A fitted model's guesses for possibly hypothetical materials (not simulated directly):

Crystal  Symmetry  Functional  Phonon free energy Fph(100 K) [meV/atom]
Rb6B12IBrO20  R3m, no. 160  ML-DFT (r2SCAN)  102.2
ordered Sr0.75Ca0.25F2  I4/mmm, no. 139  ML-DFT (r2SCAN)  39.6
MgNiGeO4  Imma  ML-r2SCAN+U  74.9
Mg2PdO4  Imma, no. 74  ML-DFT (r2SCAN)  75.5
Mg2CO4  Pnma, no. 62  ML-DFT (r2SCAN)  99.4
Nb9MoO25  C2, no. 5  ML-r2SCAN+U  67.3
YNiSi3  Cmmm  ML-DFT (r2SCAN)  45.2
NaPr2OsO6  P2_1/c, no. 14  ML-DFT (r2SCAN)  57.5
Ba2SmSbTe5  P-1  ML-DFT (r2SCAN)  4.7
RbSr(N3)3  C2/c, no. 15  ML-DFT (r2SCAN)  97.2
Sr2La2Se5  P-3m1  ML-r2SCAN+rVV10  15.1
HgGeO3  Pmma  ML-r2SCAN+rVV10  62.1
BiCu3S4  I-42m, no. 121  ML-DFT (r2SCAN)  26.9
V2CrNi6  C2/m, no. 12  ML-DFT (r2SCAN)  37.8
BaYb2O4  Fd-3m, no. 227  ML-DFT (r2SCAN)  46.3
AgSiO3  R-3  ML-r2SCAN+rVV10  80.4